# Approximate values from a learned model for possibly hypothetical materials (not first-principles results)

Crystal; Space group; Functional; r²SCAN adsorption energy of CO [eV]
ULiH(001) surface; P4/nmm; ML-r²SCAN; -1.97